Estimated by a model fitted to DFT

Calculations on PbF2(111) on a rhombohedral Al2O3(0001) substrate with surrogate r2SCAN+rVV10 yield an ideal work of separation of 1.5 J/m2. With surrogate r2SCAN+rVV10, we obtain for Ti2O(0001) on a ZrTe(11-20) substrate an ideal work of separation of 2.84 J/m2. Calculations on Aea2 Si2CN4(100) on P3221 SiO2(10-11) with surrogate r2SCAN+rVV10 yield an ideal work of separation of 3.23 J/m2. With surrogate r2SCAN+rVV10, we obtain for PdSb2(110) on a HoTl(110) substrate an ideal work of separation of 2.31 J/m2. Calculations on ScPt3(110) on a Sr2Ru3O10(10-1) substrate with surrogate r2SCAN+rVV10 yield an ideal work of separation of 3.69 J/m2. Calculations on Mg3Sb2(10-11) on a hexagonal BN(0001) substrate with surrogate r2SCAN+rVV10 yield an ideal work of separation of 0.29 J/m2. Calculations on ScAl3(100) on a KYS2(0001) substrate with surrogate r2SCAN+rVV10 (remark: this method failed a lab check: work of separation) yield an ideal work of separation of 0.26 J/m2. With surrogate r2SCAN+rVV10, we obtain for Pm-3m FeNi3(110) on Pnnm PtGe2(010) an ideal work of separation of 3.12 J/m2. Calculations on YH2(111) on a Ca2Pt3O8(0001) substrate with surrogate r2SCAN+rVV10 (remark: this method failed a lab check: work of separation) yield an ideal work of separation of 4.19 J/m2. With surrogate r2SCAN+rVV10, we obtain for Ir2Si(010) on an Y2BiO2(001) substrate an ideal work of separation of 3.33 J/m2. Calculations on Zr(0001) on a LaYO3(100) substrate with surrogate r2SCAN+rVV10 (remark: this method failed a lab check: work of separation) yield an ideal work of separation of 2.02 J/m2. With surrogate r2SCAN+rVV10, we obtain for Au(111) on a Bi2Ru2O7(110) substrate an ideal work of separation of 1.33 J/m2.